Approximate values from a learned model for possibly hypothetical materials (not simulated directly).

[ML-r2SCAN] BaGeO2 (space group R-3m) (remark: without LO-TO splitting): highest Γ-point phonon frequency = 683 1/cm
[ML-r2SCAN+rVV10] NbCd8C14ClO31 (space group P-1) (remark: without LO-TO splitting): highest Γ-point phonon frequency = 1736 1/cm
[ML-r2SCAN+rVV10] Mn3La4(N2H4)2(OH)2S8 (space group P-1) (remark: without LO-TO splitting): highest Γ-point phonon frequency = 3605 1/cm
[ML-r2SCAN+rVV10] C5H8Cu2N4 (space group Pna2_1) (remark: without LO-TO splitting): highest Γ-point phonon frequency = 3301 1/cm